We used a machine-learned model to estimate what the named method would give for every value below; these are not calculations or measurements. Some random noise has been added.

Property: interfacial segregation energy (energy at the preferred interface site, taking the semiconductor interior as zero); system: the V (bcc)/SiGe(110) heterointerface hosting the Ga-on-Si substitution (remark: an idealized interface); estimated r²SCAN value: about -0.4 eV.
[estimated r²SCAN+rVV10] The impurity-modified work of separation for an overlayer of Ag(111) on Ru-terminated RuSi(111) (caesium chloride type) with N at 3.4 atoms per nm² at the buried interface (remark: this method has passed no lab check, and failed one on pairs that react) is 2.03 J/m^2.
With estimated HSE06, the total binding energy (fully separated minus clustered, neutral charge states throughout) for a complex of one vacancy and one C and three Sn on adjoining lattice sites in germanium (Ge) is about 1.63 eV.
For the work of separation after relaxation for Au(111) bonded to Pd-terminated PdCoO$_2$(0001) (delafossite type) with 12.5 F atoms per square nanometre in between (remark: this method has passed no lab check, and failed one on pairs that react), the estimated r²SCAN+rVV10 value is 1.80 J/m^2.
The estimated r²SCAN number for the interfacial segregation energy (energy at the preferred interface site, taking the semiconductor interior as zero) of a single Li interstitial at the Si(111) face beneath a layer of CoSi (FeSi type) (remark: an idealized interface) is -1.3 eV.
What does estimated r²SCAN give for the best-site segregation energy (interface minus semiconductor interior) of one Ni atom in an interstitial position at the ScGa$_2$/Si(001) interface (remark: an idealized interface)? -2.28 eV.
Modelling the platinum–hydrogen complex (Pt_{i}–H_{O}) in rutile germania (No. 136) with estimated HSE06, one finds that the binding energy (positive if they attract) (between neutral defects) is about 4.8 eV.
When the C4V complex in diamond-cubic germanium with the Pd interstitial attached is treated with estimated HSE06, the interstitial binding energy (relative to the existing neutral cluster and a distant neutral interstitial, positive if bound) is 2.1 eV.
The estimated HSE06 sequential binding energy (energy with which the preformed neutral cluster holds one further neutral interstitial) for interstitial Zr attached to the Sb2V cluster in diamond-cubic germanium is 2.5 eV.
For a Ta dopant on a Ge site neighboring an interstitial Ta atom in zinc-blende SiGe (an ordered alloy), the E_b (neutral defects, energy cost of separating the pair) at the estimated HSE06 level of theory is 1.3 eV.
For the total binding energy (fully separated minus clustered, neutral charge states throughout) of the Te2AsV complex in diamond-cubic Ge (Fd-3m), estimated HSE06 yields 6.27 eV.
Here the relaxed interfacial work of separation for the NiAl(110)/NbN(001) (rock salt type) boundary decorated with 10.3 atoms of H per square nanometre (remark: not checked against measurements) is given by estimated r²SCAN as about 0.36 J/m^2.
For a system consisting of a Sb-on-O substitution complexed with a S-on-O substitution in zircon (ZrSiO4), the estimated HSE06 pair binding energy for neutral defects (> 0 is attractive) is 0.94 eV.
